| Crystal | Space group | System | Method | Remark | (0/-) charge transition level above the VBM [eV] |
|---|---|---|---|---|---|
| CaTiTeO6 | P312, trigonal | S-on-O substitution (SO) | ML-HSE06 | further charges may be stable | 3.9 |
| Sr3Ta2AsF21 | C2 | interstitial F | ML-HSE06 | further charges may be stable | 2.4 |
| Ag3TaS4 | P-43m, cubic | vacancy on the S sublattice (VS) | ML-HSE06 | further charges may be stable | 2.7 |
| CuIn2PS2 | I-4m2, tetragonal | Cr-on-In substitution (CrIn) | ML-HSE06 | further charges may be stable | 0.7 |
| Cs2Ag2SeS | P2_1/m, monoclinic | vacancy on the Cs sublattice (VCs) | ML-DD-RSH-CAM | further charges may be stable | 0.7 |
| MgZn2MoN4 | I-42m | interstitial N | ML-r2SCAN with HSE06 band edges | further charges may be stable | 2.4 |
| copper aluminum oxide (CuAlO2) | P6_3/mmc, hexagonal | Br-on-O substitution (BrO) | ML-r2SCAN with HSE06 band edges | further charges may be stable | 3.3 |
| Ba3Sc4O9 | R-3c, rhombohedral | Ga-on-Sc substitution (GaSc) | ML-HSE06 | further charges may be stable | 4.5 |
| ordered Mg0.25Hg0.75As4 | R-3c, rhombohedral | Ge-on-As substitution (GeAs) | ML-DD-RSH-CAM | further charges may be stable | 0.0 |
| Ca2SiS4 | Pnma | Al on Si's site | ML-r2SCAN with HSE06 band edges | further charges may be stable | 1.0 |
| Ti2Pt2SnSi | Pm, monoclinic | vacancy on the Sn sublattice (VSn) | ML-r2SCAN with HSE06 band edges | further charges may be stable | 0.7 |
| ZnInAl4As5Te | Pmc2_1, orthorhombic | Mg-on-In substitution (MgIn) | ML-r2SCAN with HSE06 band edges | further charges may be stable | 0.1 |
| DyBO3 | C2/c | B vacancy | ML-r2SCAN with HSE06 band edges | further charges may be stable; 4f levels left out | 1.9 |
| SrAc4Be3WO13 | Pm, monoclinic | Fe-on-W substitution (FeW) | ML-DD-RSH-CAM | further charges may be stable | 1.4 |
| germanium disulfide (GeS2) | I-42d, tetragonal | N-on-S substitution (NS) | ML-HSE06 | further charges may be stable | 1.2 |
| NaBi2CuO4 | Cmc21 | Pb on Bi's site | ML-r2SCAN with HSE06 band edges | further charges may be stable | 0.5 |
| ordered Mg0.5Cd0.5Te | R3m, rhombohedral | vacancy on the Te sublattice (VTe) | ML-DD-RSH-CAM | further charges may be stable | 2.4 |
| ordered In0.25Al0.75Sb | P-43m, cubic | B-on-Sb substitution (BSb) | ML-HSE06 | further charges may be stable | 0.1 |
| germanium monosulfide (GeS) | R3m, rhombohedral | F-on-S substitution (FS) | ML-r2SCAN+rVV10 with HSE06 band edges | further charges may be stable | 0.6 |
| HMg2AlSe4 | I-42m, tetragonal | N-on-Se substitution (NSe) | ML-DD-RSH-CAM | further charges may be stable | 1.5 |
| SrCuSF | P4/nmm, tetragonal | O-on-F substitution (OF) | ML-HSE06 | further charges may be stable | 0.1 |
| PtN2S2 | C2/m, monoclinic | C-on-N substitution (CN) | ML-r2SCAN+rVV10 with HSE06 band edges | further charges may be stable | 2.0 |
| CdSiAsP | Cc, monoclinic | C-on-P substitution (CP) | ML-r2SCAN with HSE06 band edges | further charges may be stable | 0.0 |
| LaBiSe3 | R3m | Bi vacancy | ML-r2SCAN+rVV10 with HSE06 band edges | further charges may be stable | 0.2 |
| BaMg2P2 | P-3m1, trigonal | Li-on-Mg substitution (LiMg) | ML-r2SCAN+rVV10 with HSE06 band edges | further charges may be stable | 0.2 |
| SnS2 | P-3m1 | N on S's site | ML-r2SCAN+rVV10 with HSE06 band edges | further charges may be stable | 1.3 |
| LaAs2 | P21/c | S on As's site | ML-HSE06 | further charges may be stable | 0.2 |
| lutetium tantalate (LuTaO4) | P2/c, monoclinic | Ta-on-Lu antisite (TaLu) | ML-HSE06 | further charges may be stable | 5.1 |
| AgMg2AlS4 | I-42m, tetragonal | N-on-S substitution (NS) | ML-HSE06 | further charges may be stable | 0.9 |
| LiHfPdIn | F-43m, cubic | Ga-on-In substitution (GaIn) | ML-r2SCAN with HSE06 band edges | further charges may be stable | 0.9 |
| Mg3Se2S | Cc, monoclinic | Ir-on-Mg substitution (IrMg) | ML-r2SCAN+rVV10 with HSE06 band edges | further charges may be stable | 2.7 |
| Cs2CuGeTe3Se | P2_1, monoclinic | vacancy on the Cu sublattice (VCu) | ML-r2SCAN+rVV10 with HSE06 band edges | further charges may be stable | 0.4 |